Machine-learning estimates, not calculations

HfRu (100) (Pm-3m)/Cu3Al (001) (Pmmn) interface by surrogate r2SCAN+rVV10 → work of separation 3.92 J/m²
yttrium disilicide (10-11) (P6/mmm)/zirconia (001) (P4_2/nmc) interface by surrogate r2SCAN+rVV10 (remark: this method failed a lab check: work of separation) → work of separation 0.98 J/m²
Hf3Te2 (001) (I4/mmm)/strontium metaantimonate (10-12) (P-31m) interface by surrogate r2SCAN+rVV10 (remark: this method failed a lab check: work of separation) → work of separation 0.52 J/m²
Ir(111) on ZrO2-ended BaZrO3(001) (cubic perovskite structure) by surrogate r2SCAN+rVV10 (remark: this method failed a lab check: a work of adhesion's change between two substrates) → work of separation 1.32 J/m²
iron monostannide (10-10) (P6/mmm)/CaSnF6 (01-12) (R-3) interface by surrogate r2SCAN+rVV10 (remark: this method failed a lab check: work of separation) → work of separation 0.61 J/m²
Cmcm Nb2B3(111) on P-3m1 Ni2In3(0001) by surrogate r2SCAN+rVV10 → work of separation 2.3 J/m²
erbium antimonide (100) (Fm-3m)/chrome carbide (001) (Pnma) interface by surrogate r2SCAN+rVV10 → work of separation 2.45 J/m²
indium (001) (I4/mmm)/Te2SO7 (110) (Pmn2_1) interface by surrogate r2SCAN+rVV10 (remark: this method failed a lab check: work of separation) → work of separation 0.52 J/m²
P6/mmm HfB2(0001) on Pnma PtSi(101) by surrogate r2SCAN+rVV10 → work of separation 4.64 J/m²
P42/n Zr3Ge(100) on I4/mmm Sr4As2O(001) by surrogate r2SCAN+rVV10 (remark: this method failed a lab check: work of separation) → work of separation 1.4 J/m²
I-42m Cu2HgSiTe4(001) on Fm-3m SrS(100) by surrogate r2SCAN+rVV10 → work of separation 0.64 J/m²
Ru5Si3 (010) (Pbam)/CuAu (110) (P4/mmm) interface by surrogate r2SCAN+rVV10 → work of separation 3.1 J/m²
lead sulfide (100) (Fm-3m)/strontium titanate (110) (Pm-3m) interface by surrogate r2SCAN+rVV10 → work of separation 0.68 J/m²
Ca(111) on Ti-ended Ti2SC(0001) (211 MAX structure) by surrogate r2SCAN+rVV10 (remark: this method has passed no lab check, and failed one on pairs that react) → work of separation 2.06 J/m²
lutetium (10-10) (P6_3/mmc)/silver orthosilicate (111) (P4_2/n) interface by surrogate r2SCAN+rVV10 (remark: this method failed a lab check: work of separation) → work of separation 4.31 J/m²
indium (101)–Sn-terminated orthorhombic perovskite-type calcium stannate (010) interface by surrogate r2SCAN+rVV10 (remark: this method failed a lab check: a work of adhesion's change between two substrates) → work of separation 1.13 J/m²
tantalum monoboride (001) (Cmcm)/tin (101) (I4_1/amd) interface by surrogate r2SCAN+rVV10 → work of separation 2.74 J/m²
Pm-3m NbIr3(110) on R-3c Zr3O(10-11) by surrogate r2SCAN+rVV10 → work of separation 5.3 J/m²
hafnium tritelluride (001) (P2_1/m)/ZrIr3 (100) (Pm-3m) interface by surrogate r2SCAN+rVV10 → work of separation 2.37 J/m²
dysprosium (0001) (P6_3/mmc)/rubidium hexachlorotellurate (111) (Fm-3m) interface by surrogate r2SCAN+rVV10 (remark: this method failed a lab check: work of separation) → work of separation 1.79 J/m²
SrSn (111) (Cmcm)/BaPd (010) (Cmcm) interface by surrogate r2SCAN+rVV10 → work of separation 0.79 J/m²
TbHg (110) (Pm-3m)/copper(II) sulfide (0001) (P6_3/mmc) interface by surrogate r2SCAN+rVV10 → work of separation 2.81 J/m²
Cmcm LaRh(010) on R-3c InBO3(10-14) by surrogate r2SCAN+rVV10 (remark: this method failed a lab check: work of separation) → work of separation 1.47 J/m²
zirconium silicate (100) (I4_1/amd)/boron phosphide (110) (F-43m) interface by surrogate r2SCAN+rVV10 → work of separation 0.63 J/m²
zinc gallium selenide (001) (I-4)/CaGeN2 (001) (I-42d) interface by surrogate r2SCAN+rVV10 → work of separation 1.66 J/m²
MgAg (110) (Pm-3m)/tin (101) (I4_1/amd) interface by surrogate r2SCAN+rVV10 → work of separation 1.44 J/m²
lutetium (10-11) (P6_3/mmc)/tantalum disilicide (10-10) (P6_422) interface by surrogate r2SCAN+rVV10 → work of separation 3.59 J/m²
cadmium (10-10) (P6_3/mmc)/Co2FeSi (110) (Fm-3m) interface by surrogate r2SCAN+rVV10 → work of separation 2.17 J/m²
Pnnm CuSe2(010) on R-3c TeO3(01-12) by surrogate r2SCAN+rVV10 (remark: this method failed a lab check: work of separation) → work of separation 1.18 J/m²
silver cobalt oxide (0001) (P6_3/mmc)/tin dioxide (101) (P4_2/mnm) interface by surrogate r2SCAN+rVV10 → work of separation 1.89 J/m²
TiN(001) on Si-ended La2SiO5(010) (X1 oxyorthosilicate structure) by surrogate r2SCAN+rVV10 (remark: this method failed a lab check: a work of adhesion's change between two substrates) → work of separation 1.09 J/m²
P-3m1 Ag2F(10-10) on Cmcm Sr3Sn2O7(100) by surrogate r2SCAN+rVV10 (remark: this method failed a lab check: work of separation) → work of separation 1.19 J/m²